Estimated by a model fitted to DFT

zinc-blende InP in F-43m, Sn occupying one In site in the first coordination shell of a single F atom replacing P | ML-HSE06 | complex binding energy, F_P(0) + Sn_In(+1) + 2 e⁻ → F_P–Sn_In(-1) 0.85 eV
InGaZnO4 in P2/m, Ag substituting for In next to Mg at a site normally held by Zn, an ordered alloy | ML-estimated HSE06 | pair binding energy (Ag_In(+1) + Mg_Zn(0) → Ag_In–Mg_Zn(+1)) 0.02 eV
rutile SnO2, nearest-neighbor pair of Zr substituting for Sn and a F_O substitution | ML-estimated HSE06 | binding energy for F_O(+1) + Zr_Sn(0) → F_O–Zr_Sn(+1) 0.18 eV
bixbyite In2O3, As_O-Ti_In pair | ML-predicted HSE06 | fixed-charge binding energy for As_O(+5) + Ti_In(+1) → As_O–Ti_In(+6) -0.81 eV
beta-Ga2O3 in C2/m, Mg-on-Ga substitution next to P on the O sublattice | ML-predicted HSE06 | binding energy (positive if they attract) (Fermi level at the host's own trapped hole's level) 2.25 eV
alpha-quartz SiO2 in P3221, V_Si vacancy beside nitrogen replacing an oxygen atom | surrogate HSE06 | neutral complex dissociation energy 3.3 eV
bulk hexagonal BN, Mo_B-O_N complex | ML-predicted HSE06 | binding energy of the pair in charge state 0 3.18 eV
monoclinic HfO2, Ti substituting for Hf paired with Li on the Hf sublattice at nearest-neighbour distance | ML-HSE06 | pair binding energy for a Fermi level at the conduction band's bottom -0.84 eV
monoclinic ZrO2 in P21/c, substitutional Li on the Zr sublattice paired with a vacancy on the Zr site | surrogate HSE06 | binding energy (attraction positive) for Li_Zr(0) + v_Zr(0) → Li_Zr–v_Zr(0) 1.26 eV
wurtzite GaN, interstitial Mn with one H atom in an interstitial position as its nearest neighbour | ML-estimated HSE06 | pair binding energy at total charge +2 0.27 eV
β-Si3N4, nearest-neighbor pair of substitutional Y on the Si sublattice and Sn on the Si site | ML-HSE06 | binding energy when E_F lies at mid-gap -0.13 eV
C in Fd-3m, single Bi atom replacing C next to the Ga_C substitutional defect | surrogate HSE06 | neutral complex dissociation energy 3.39 eV
Hf0.5Zr0.5O2 in hafnia's polar orthorhombic form, with Hf and Zr in alternate (001) planes, first-neighbour pair formed by an extra Hf atom between lattice sites and a single Ag atom replacing Zr | surrogate HSE06 | binding energy (positive if they attract) (between neutral defects) 11.18 eV
wurtzite AlN, O on N's site next to Si on N's site | ML-estimated HSE06 | neutral-state association energy 3.49 eV
diamond cubic Si, silver on the silicon site next to a platinum atom occupying a silicon site | ML-HSE06 | binding energy associated with Ag_Si(0) + Pt_Si(+1) → Ag_Si–Pt_Si(+1) 1.46 eV
zinc-blende SiGe, complex of an extra, interstitial C atom and an extra, interstitial Cu atom, an ordered alloy | ML-HSE06 | binding energy (positive if they attract) (C_i(-2) + Cu_i(+1) → C_i–Cu_i(-1)) 1.57 eV
2H-WSe2 in P63/mmc, Cd on W's site next to Mo on W's site | ML-HSE06 | equilibrium binding energy at mid-gap -0.07 eV
4H-SiC in P63mc, complex of Au substituting for C and Ge replacing a C atom | estimated HSE06 | E_B (neutral) 0.29 eV
diamond-cubic Ge in Fd-3m, first-neighbour pair formed by the Zr-on-Ge substitution and one P atom in place of a host Ge atom | ML-predicted HSE06 | binding energy of the complex formed via P_Ge(+1) + Zr_Ge(0) → P_Ge–Zr_Ge(+1) 0.36 eV
zinc-blende CdTe in F-43m, Ca occupying one Cd site adjacent to the I_Te substitutional defect | ML-predicted HSE06 | E_B (neutral) 0.18 eV
fluorite CaF2, Hf on Ca's site next to O on F's site | surrogate HSE06 | binding energy (positive if they attract) (Hf_Ca(+2) + O_F(+1) → Hf_Ca–O_F(+3)) -0.76 eV
2H-WS2 in P63/mmc, interstitial C beside a P atom occupying a S site | ML-HSE06 | binding energy evaluated at the valence band's top 2.16 eV
tetragonal SnO, Na on the Sn site next to Ta substituting for Sn | surrogate HSE06 | stabilization energy of the pair in Na_Sn(-1) + Ta_Sn(+1) → Na_Sn–Ta_Sn(0) 0.31 eV
α-Al2O3 in R-3c, nearest-neighbor pair of a beryllium atom at an interstitial site and substitutional nitrogen on the oxygen sublattice | surrogate HSE06 | binding energy with the Fermi level at the conduction band's bottom 0.25 eV